Surrogate-model predictions

Calculations on the LiRhO₂(101̄4)/Lu₂Si₂O₇(010) interface with estimated r2SCAN+rVV10 yield an ideal work of separation of 1.4 J/m².

With estimated r2SCAN+rVV10, we obtain for the Rh(100)/PrCd(111) interface an ideal work of separation of 4.1 J/m².

Calculations on the MgS(100)/NdSe₂(100) interface with estimated r2SCAN+rVV10 yield an ideal work of separation of 0.4 J/m².

Calculations on the Nb₃B₄(001)/RbLaSe₂(0001) interface with estimated r2SCAN+rVV10 (remark: this method failed a lab check: work of separation) yield an ideal work of separation of 0.3 J/m².

Calculations on the BaAg₂(011)/MgBe₂N₂(0001) interface with estimated r2SCAN+rVV10 (remark: this method failed a lab check: work of separation) yield an ideal work of separation of 0.6 J/m².

Calculations on P-3m1 NiTe2(0001) on C2/m TaTe2(20-1) with estimated r2SCAN+rVV10 yield an ideal work of separation of 0.4 J/m².

With estimated r2SCAN+rVV10, we obtain for the WB₂(0001)/ScSi(111) interface an ideal work of separation of 4 J/m².

Calculations on Pm-3m ScPt3(110) on P4/nmm PrOCl(001) with estimated r2SCAN+rVV10 (remark: this method failed a lab check: work of separation) yield an ideal work of separation of 0.9 J/m².

With estimated r2SCAN+rVV10, we obtain for the Sn(100)/Nd₂O₃(0001) interface (remark: this method failed a lab check: work of separation) an ideal work of separation of 0.6 J/m².

Calculations on Fd-3m YRh2(110) on Pm-3m PdCu3(100) with estimated r2SCAN+rVV10 yield an ideal work of separation of 3.2 J/m².

Calculations on Pm-3m VRh3(110) on I-42d CuBSe2(101) with estimated r2SCAN+rVV10 (remark: this method failed a lab check: work of separation) yield an ideal work of separation of 2.7 J/m².

With estimated r2SCAN+rVV10, we obtain for the Pd(111)/ScTe(101̄1) interface an ideal work of separation of 3.6 J/m².

With estimated r2SCAN+rVV10, we obtain for the Cu(111)/SrO(100) interface (remark: this method failed a lab check: work of separation) an ideal work of separation of 0.8 J/m².

Calculations on Pm-3n W(100) on Pm-3m Ca3SnO(100) with estimated r2SCAN+rVV10 (remark: this method failed a lab check: work of separation) yield an ideal work of separation of 2 J/m².

With estimated r2SCAN+rVV10, we obtain for the ZrC(100)/ZrMo₂(100) interface an ideal work of separation of 3.4 J/m².

With estimated r2SCAN+rVV10, we obtain for the Ba₂ZnN₂(101)/PtS(100) interface an ideal work of separation of 1.8 J/m².

Calculations on F-43m AlP(100) on Fd-3m La2Sn2O7(100) with estimated r2SCAN+rVV10 yield an ideal work of separation of 4.3 J/m².

With estimated r2SCAN+rVV10, we obtain for Fd-3m PrPt2(100) on Fm-3m LaMg3(100) an ideal work of separation of 3.1 J/m².

Calculations on the VH₂(110)/Ti₂O(0001) interface with estimated r2SCAN+rVV10 yield an ideal work of separation of 3.9 J/m².

Calculations on the Nb₄AlC₃(0001)/Ir₂Si(001) interface with estimated r2SCAN+rVV10 yield an ideal work of separation of 5 J/m².

With estimated r2SCAN+rVV10, we obtain for the Rb₂Se(111)/SrTiO₃(110) interface an ideal work of separation of 0.3 J/m².

With estimated r2SCAN+rVV10, we obtain for Fm-3m ThSe(100) on P6/mmm ThNi2(0001) an ideal work of separation of 2.6 J/m².

With estimated r2SCAN+rVV10, we obtain for the Cu(111)/Ga(001) interface an ideal work of separation of 2.5 J/m².

Calculations on the IrGe(101)/PtSb(101̄0) interface with estimated r2SCAN+rVV10 yield an ideal work of separation of 1.9 J/m².